Estimates, from a fitted model

# ML-estimated band gap [eV]; ML-estimated volume modulus [gigapascals]; ML-estimated heat of formation [eV atom⁻¹]; ML-estimated volume per atom [Å^3]; ML-estimated highest phonon frequency [meV]
Sn1.72Ge0.28S3 = 1.61, 24.8, -0.50, 24.3, 47
Li$_{3}$SrMnP$_{3}$ = 0.84, 47.4, -0.84, 18.05, 58
Rb$_{6}$La$_{2}$Hg$_{3}$I$_{6}$Cl$_{12}$ = 3.15, 15.8, -1.73, 35.7, 34
Ge$_{0.97}$Si$_{0.03}$S = 1.65, 35.9, -0.36, 20.9, 46
P2$_{1}$/c In$_{5}$Te$_{7}$I = 1.25, 20.8, -0.43, 36.0, 25
Sb$_{1.96}$Ni$_{0.04}$S$_{3}$ = 1.63, 27.4, -0.28, 24.2, 41
BrNdS$_{4}$Sb$_{2}$ = 1.65, 36.3, -1.01, 25.2, 39
Na$_{0.94}$Ag$_{0.06}$F = 7.15, 47.5, -2.82, 12.89, 38
SbTe$_{2}$S$_{2}$I$_{3}$ = 1.34, 15.1, -0.12, 34.8, 43
Sm(InS$_{2}$)$_{3}$ = 1.11, 71, -1.15, 22.0, 42
Ba$_{2}$TiO$_{3}$F$_{2}$ = 3.49, 73, -3.63, 16.07, 100
DyV$_{2}$YbO$_{8}$ = 3.55, 137, -3.16, 13.29, 120
K$_{3}$La$_{0.97}$Ce$_{0.03}$P$_{2}$O$_{8}$ = 7.54, 60, -2.95, 14.83, 130
C2/c C6F18OSi2 = 6.88, 8.4, -2.07, 13.97, 190
Ca2Sb2Se5 = 1.19, 40.5, -1.09, 27.4, 28
Be$_{3}$Bi$_{2}$ = 0.22, 60, 0.12, 18.75, 63
Cu$_{3}$Hg$_{2}$In$_{3}$S$_{8}$ = 1.14, 63, -0.51, 22.1, 42
SrIn4Se7 = 2.03, 32.8, -0.92, 28.1, 30
Rb$_{3}$CsZnCl$_{6}$ = 6.40, 14.2, -2.10, 32.2, 33
Al$_{1.92}$Ga$_{0.08}$O$_{3}$ = 8.35, 241, -3.43, 8.71, 100
ScGa$_{0.98}$C$_{0.02}$O$_{3}$ = 5.12, 194, -3.10, 10.98, 93
Ba$_{2}$CrO$_{5}$ = 1.86, 55, -2.68, 17.00, 120
Im-3m Re3As5.6P1.4 = 0.45, 175, -0.21, 16.42, 51
Ba$_{3}$FeSe$_{0.02}$S$_{3.98}$Cl = 1.63, 41.1, -2.02, 27.5, 48